Predictions of a model fitted to DFT for materials that may not exist:

C3Sb5As (space group C2/m), (201)-oriented surface
functional: ML-r²SCAN+rVV10
surface energy: 0.31 J/m²

LaRh3Sb2 (space group C2/m), (111) surface
functional: ML-r²SCAN
surface energy: 1.24 J/m²

U2SbTe (space group R-3m), (10-14) surface
functional: ML-r²SCAN+rVV10
surface energy: 0.81 J/m²

Tc3MoY2 (space group P63/mmc), (10-12)-oriented surface
functional: ML-r²SCAN
surface energy: 2.07 J/m²

Au2TlNaTe2 (space group P-3m1), (10-10)-oriented surface
functional: ML-r²SCAN+rVV10
surface energy: 0.44 J/m²

La2SiTe (space group R3m), (10-14)-oriented surface
functional: ML-r²SCAN+rVV10
surface energy: 0.77 J/m²

ZrYCa12S16 (space group P-43m), (211)-oriented surface
functional: ML-r²SCAN
surface energy: 0.68 J/m²

Ca3Ga4Si2 (space group C2/m), (11-2) surface
functional: ML-r²SCAN
surface energy: 0.87 J/m²

BiZnAu4Ta2 (space group P-3m1), (10-13)-oriented surface
functional: ML-r²SCAN
surface energy: 0.93 J/m²

BiCaSrSbO6 (space group P222), (010)-oriented surface
functional: ML-r²SCAN+D4
surface energy: 0.96 J/m²

MnTeSe (space group P21/m), (001)-oriented surface
functional: ML-r²SCAN+rVV10
surface energy: 0.20 J/m²

Co5Cu (space group I4/mmm), (118) surface
functional: ML-GGA-PBEsol
surface energy: 2.60 J/m²

ScNb31N32 (space group Pm-3m), (111) surface
functional: ML-r²SCAN
surface energy: 1.64 J/m²

Ti2SbTe (space group P-6m2), (10-11)-oriented surface
functional: ML-r²SCAN
surface energy: 0.88 J/m²

Y16GeTe4Se6S3 (space group F-43m), (210)-oriented surface
functional: ML-r²SCAN+rVV10
surface energy: 1.01 J/m²

Ir3Fe14Nb2 (space group R-3m), (10-11)-oriented surface
functional: ML-r²SCAN
surface energy: 2.51 J/m²